# Surrogate-model predictions (not calculations)

ML-r2SCAN run on Rb₄KReO₆ (space group C2/m, No. 12) finished: formation energy = -1.8 eV per atom
ML-r²SCAN with HSE06 band edges run on gallium monoarsenide (space group F4̄3m, No. 216), antisite As on the Ga sublattice (AsGa) (remark: further charges may be stable) finished: (+1/0) level relative to the valence band maximum = 0.8 eV